Surrogate-model predictions

As substituting for Ga and the In_Ga substitutional defect side by side in zinc-blende GaAs was studied in surrogate HSE06, where its stabilization energy of the pair in As_Ga(0) + In_Ga(0) → As_Ga–In_Ga(0) equals 0.08 eV. Within surrogate r2SCAN, the -1 state of Y on Zn moving with a neighbouring V_Zn in ZnO (wurtzite) is found to have a diffusion barrier of 1.42 eV. Within ML-HSE06, a complex of Nb at a Hf site and Nb in place of one Hf atom in monoclinic HfO2 is found to have a binding energy of the neutral pair of 0.13 eV. Within ML-estimated HSE06, interstitially diffusing Ag in charge state 0 in Al2O3 (space group R-3c) (corundum) is found to have an activation energy for migration of 1.27 eV. C on O's site next to interstitial Fe in rutile GeO2 was studied in estimated HSE06, where its fixed-charge binding energy for C_O(-2) + Fe_i(+1) → C_O–Fe_i(-1) equals 1.89 eV. Phosphorus on the silicon site beside gallium replacing a silicon atom in ZrSiO4 (space group I41/amd) was studied in ML-HSE06, where its binding energy (positive if they attract) (Ga_Si(-1) + P_Si(+1) → Ga_Si–P_Si(0)) equals 0.37 eV. Within ML-HSE06, the Mn_Mo-Y_Mo complex in 2H-MoS2 (space group P63/mmc) is found to have an energy released by the reaction Mn_Mo(+1) + Y_Mo(-1) → Mn_Mo–Y_Mo(0) of 0.62 eV. Substitutional gallium on the aluminum sublattice paired with tin at an aluminum site in wurtzite AlN was studied in estimated HSE06 (remark: shallow levels aren't counted), where its ε(+1/-1) above the valence band maximum equals 4.49 eV. Within estimated HSE06, the first-neighbour pair formed by Sr on the Ga sublattice and a single Zn atom replacing Ga in wurtzite GaN (remark: shallow levels aren't counted) is found to have a E_C − ε(0/-1) of 2.56 eV. A complex of a carbon atom occupying a hafnium site and iron on the zirconium site in HfZrO4 (space group Pc) (an ordered alloy) was studied in ML-predicted HSE06, where its pair binding energy for a Fermi level at the conduction band's bottom equals -0.86 eV. Within estimated r2SCAN, H_Si bound to a nearest-neighbour Si vacancy, q = +1 in 4H-SiC is found to have a hopping barrier for long-range diffusion of 4.06 eV. Hf_Zn bound to a nearest-neighbour Zn vacancy carrying total charge -1 in ZnTe (zinc-blende) was studied in estimated HSE06, where its migration energy equals 1.56 eV.